Formula & Symmetry & Case & Functional & Remark & Result \\
\hline
ScHfPd2 & #225 & - & ML-DFT-r2SCAN & - & ħω_p 5.90 eV \\
NiSiO3 & #221 & oxygen interstitial (O_i) & an ML model of the study of a defect (r²SCAN, against HSE06's band edges) & further charges may be stable & E_form (mid-gap Fermi level, growth conditions favoring the defect) 3.98 eV \\
non-crystalline Mg–Si–Al–O (15.8 at.% Mg, 13 at.% Si, 11.8 at.% Al and 59.4 at.% O) & - & - & ML-r²SCAN+rVV10 & a learned potential made the glass & tensile modulus 109 GPa \\
C4H4O5N & Fmm2 & - & ML-DFT-r2SCAN & without LO-TO splitting & highest Γ-point phonon frequency 3420 cm-1 \\